# Surrogate-model predictions for materials that may not exist (not calculations)

ML-r2SCAN with hybrid band edges predicts that amorphous Y0.7Sc0.3O1.09N0.27 on GaSb (remark: a learned potential made the glass; this method failed a lab check) has an electron barrier of 1.79 eV.